Machine-learning estimates

ML-r²SCAN+rVV10 run on orthorhombic Ba2HgThS5 in No. 36 finished: elastic shear modulus = 23 GPa
ML-DFT (r2SCAN) run on monoclinic Ca4ZnO5 in No. 12 finished: elastic shear modulus = 68 GPa
ML-r²SCAN+U run on Sr2AlNbO6 in I4/m finished: elastic shear modulus = 105 GPa
ML-DFT (r2SCAN) run on monoclinic Li2Er2Fe2SeO10 in No. 14 finished: elastic shear modulus = 74 GPa
ML-r²SCAN+rVV10 run on monoclinic PtAlTe in No. 14 finished: elastic shear modulus = 49 GPa
ML-DFT (r2SCAN) run on cubic La14Ho3Ni6Sn3Au3 in No. 221 finished: elastic shear modulus = 23 GPa
ML-DFT (r2SCAN) run on LaNi18Te18S in I-4m2 finished: elastic shear modulus = 24 GPa
ML-DFT (r2SCAN) run on monoclinic Sr5Ca8Zn4Cu2Pd10 in No. 12 finished: elastic shear modulus = 20 GPa